Machine-learning estimates, not calculations

With ML-predicted HSE06, we obtain for C on O's site next to In on Al's site in alpha-Al2O3 (R-3c) a pairing energy (C_{O}⁻¹ + In_{Al}⁰ → (C_{O}–In_{Al})⁻¹, isolated defects minus complex) of 0.5 eV. Calculations on the Cl-Ni pair (Clᵢ–Niᵢ) in rhombohedral LaAlO₃ (#167) with surrogate HSE06 yield a pairing energy (Clᵢ⁰ + Niᵢ⁺¹ → (Clᵢ–Niᵢ)⁺¹, isolated defects minus complex) of 0.6 eV. Calculations on B on Hf's site next to Ti on Hf's site in HfZrO4 (Pc) (an ordered alloy) with estimated HSE06 yield a pairing energy (neutral defects, isolated defects minus complex) of 0.33 eV. Calculations on the Ca-Ca pair (Ca_{In}–Ca_{In}) in c-In₂O₃ with ML-HSE06 yield a pairing energy (Ca_{In}⁰ + Ca_{In}⁺¹ → (Ca_{In}–Ca_{In})⁺¹, isolated defects minus complex) of 1.19 eV. With ML-estimated HSE06, we obtain for the Ag-Be pair (Ag_{Y}–Be_{Y}) in C-type Y₂O₃ a pairing energy (neutral defects, isolated defects minus complex) of 1.25 eV. With estimated HSE06, we obtain for the Cd-Te pair (Cd_{Ga}–Te_{N}) in GaN (remark: shallow levels aren't counted) a (+3/+2) triple donor level below the conduction band of 3.13 eV. Calculations on the Ba-H pair (Ba_{Si}–Hᵢ) in alpha-quartz SiO₂ with ML-estimated HSE06 (remark: shallow levels aren't counted) yield a (0/−1) acceptor level below the conduction band of 5.47 eV. With estimated HSE06, we obtain for Ga on Si's site next to interstitial H in β-Si3N4 (P63/m) (remark: shallow levels aren't counted) a (0/−2) transition level above the valence band of 4.04 eV. Calculations on the Ga-H pair (Ga_{Al}–Hᵢ) in AlN with surrogate HSE06 yield a pairing energy (Ga_{Al}⁰ + Hᵢ⁺¹ → (Ga_{Al}–Hᵢ)⁺¹, isolated defects minus complex) of 0.16 eV. With ML-estimated HSE06, we obtain for Fe on Ce's site next to Sc on Ce's site in ceria (CeO2) (remark: shallow levels aren't counted) a (−2/−3) triple acceptor level above the valence band of 2.63 eV. With estimated HSE06, we obtain for O on N's site next to Se on N's site in Si2N2O (Cmc21) a pairing energy (neutral defects, isolated defects minus complex) of 2.35 eV. Calculations on the C-Ca pair (C_{Si}–Ca_{Ge}) in zincblende SiGe (ordered arrangement of the alloy atoms) with estimated HSE06 yield a pairing energy (EF at midgap, isolated defects minus complex) of 0.93 eV. Calculations on the Ta-Se pair (Ta_{W}–Seᵢ) in 2H-WSe₂ with estimated HSE06 (remark: shallow levels aren't counted) yield an acceptor ionization energy (0/−1) of 0.24 eV. Calculations on the Be-Mo pair (Be_{Ga}–Mo_{Ga}) in GaP with surrogate HSE06 (remark: shallow levels aren't counted) yield a (−1/−2) double acceptor level above the valence band of 2.12 eV. With surrogate HSE06, we obtain for migration of the Si interstitial in ZnTe (charge state +2) a migration barrier of 0.79 eV. With ML-predicted HSE06, we obtain for the Al-As pair (Al_{B}–As_{N}) in h-BN (#194) a pairing energy (Al_{B}⁰ + As_{N}⁺² → (Al_{B}–As_{N})⁺², isolated defects minus complex) of 1.35 eV.